Surrogate-model predictions

formula  theory  remark  work of separation [J/m²]
Zr9S2(001) grown on β-W(100)  surrogate r²SCAN+rVV10  -  4.91
Ar(110) grown on Ba3MgNb2O9(11-20)  surrogate r²SCAN+rVV10  -  0.21
I-42d CuGaS2(101) on R-3m LiRhO2(0001)  surrogate r²SCAN+rVV10  -  0.43
V2AlC(0001) grown on LaYO3(110)  surrogate r²SCAN+rVV10  this method failed a lab check: work of separation  2.06
Fm-3m Au(100) on P6/mmm LaGa2(10-11)  surrogate r²SCAN+rVV10  -  2.61
I41/amd Sn(110) on Pnma Ni2Ge(101)  surrogate r²SCAN+rVV10  -  2.19
SrTl(111) grown on Sb2Te3(0001)  surrogate r²SCAN+rVV10  this method failed a lab check: work of separation  1.03
Fe(110)/NaTaO3(120) interface  surrogate r²SCAN+rVV10  this method failed a lab check: a work of adhesion's change between two substrates  1.07
P21/c MoO2(100) on Fm-3m Co2MnGa(110)  surrogate r²SCAN+rVV10  -  2.02
P-3m1 ZrTe2(0001) on C2/m TaAs2(20-1)  surrogate r²SCAN+rVV10  -  0.44
I-42m Cu2HgSiTe4(001) on P63mc KSnAs(10-10)  surrogate r²SCAN+rVV10  -  0.55
Pnma CoB(001) on Cm InGa3N4(010) [wurtzite (11-20)]  surrogate r²SCAN+rVV10  this method failed a lab check: work of separation  2.98